Approximate values: calculated results with some random noise added.

Evaluating the binding energy (positive if they attract) (between neutral defects) for the complex formed by Si substituting for Al and Mg substituting for Al in rhombohedral perovskite lanthanum aluminum oxide with approximate HSE06 gives 5.3 eV.
Density functional theory with approximate HSE06 puts the binding energy (positive if they attract) (between neutral defects) for the complex formed by a H interstitial defect and Sr substituting for Hf in o-hafnium dioxide (Pca2₁, #29) at 4.93 eV.
In the case of the complex formed by a Zn-site vacancy and Al substituting for Zn in zincite (zinc monoxide), the binding energy (positive if they attract) (between neutral defects) from approximate HSE06 is 2.52 eV.
Based on approximate HSE06, the partition energy (inside Ge less inside Si) for Te incorporated on Ge or Si sites at the boundary between the Ge layer and the underlying Si(110) (1.59×10¹⁴ cm⁻²) is estimated at -0.32 eV.
Note on Be on Al's site next to Hf on Al's site in wurtzite AlN (P63mc): binding energy (positive if they attract) (Be_Al(-1) + Hf_Al(0) → Be_Al–Hf_Al(-1)) with approximate r2SCAN is 0.66 eV.
[approximate HSE06] The binding energy (positive if they attract) (between neutral defects) for the complex formed by an O-site vacancy and Ba substituting for Hf in baddeleyite-type hafnium dioxide (remark: the host may rearrange around Ba_Hf(0)) is 7.70 eV.
The value we adopt for the approximate r2SCAN migration barrier (within the (0 0 1) plane) of V_Al-mediated Mg_Al diffusion in wurtzite aluminium nitride (4- charge state) (remark: The guest and the vacancy have formal charges of one sign, so they may repel, and be kept together only by the definition) is 2.44 eV.
We consider vanadium migration by the vacancy mechanism in Ag (Fm-3m, fcc, on Ag's site, paired with a vacancy of Ag), for which the approximate r2SCAN activation energy of diffusion is about 1.43 eV.
Property: binding energy (positive if they attract) (B_Be(+1) + v_Be(0) → B_Be–v_Be(+1)); system: the complex formed by a Be-site vacancy and B substituting for Be in wurtzite beryllium monoxide; approximate PBE0 value: 0.41 eV.
Approximate r2SCAN+rVV10 with HSE06 band edges puts the electron barrier from the lower sheet into the upper for 1L-MoSe₂/1L-GeSe at -1.0 eV.
Note on the complex formed by Cl substituting for O and Al substituting for Zr in baddeleyite (zirconium oxide): metastable transition level above valence band (+1/0) with approximate HSE06 is 0.22 eV.
Turning to the InAs/GaSb(001) heterostructure with an interfacial Sb atom replaced by S (1.33×10¹⁴ cm⁻²), the approximate r2SCAN energy relative to the main interface site (in place of Sb, in the seventh atomic layer of GaSb) amounts to 0.34 eV.
The approximate HSE06 number for the transition level below conduction band (+4/+2) of the complex formed by a Sc-site vacancy and N substituting for O in bixbyite scandium(III) oxide is about 4.9 eV.
Applied to Te migration by the vacancy mechanism in SiC (P63mc, 4H, on Si's site, paired with a vacancy of Si, charge +1, unpaired electrons: 1), approximate r2SCAN gives the top of the highest hop in which the guest moves as 5.14 eV.
Within approximate r2SCAN+rVV10, the work of separation for the interface between Ag(111) and Nb-terminated NbB₂(0001) comes to about 2.7 J/m².
The migration barrier (along [0 0 1]) obtained with approximate r2SCAN for Ti hopping between interstitial positions in β-gallia (2+ charge state) (remark: In r2SCAN a form with the displaced host atom further from the guest, or the host further rearranged, lies up to 0.2 eV below the lowest compact form; In r2SCAN, at the highest saddle, a mostly filled level lies 0.21 eV above the host's conduction edge, so with that method's gap the defect may not hold this charge there; The program warned of excitonic_instability at the lowest form or on the highest hop, so an electronic state may not be the lowest; At the highest saddle the closed shell isn't the lowest electronic state) is about 0.91 eV.
For B migration by the vacancy mechanism in SiC (P63mc, 4H, on C's site, paired with a vacancy of C, charge -1), we find the approximate HSE06 top of the highest hop in which the guest moves to be about 3.8 eV.
For C on P's site next to Mg on In's site in zinc-blende InP (F-43m), we find the approximate HSE06 binding energy (positive if they attract) (between neutral defects) to be -0.48 eV.
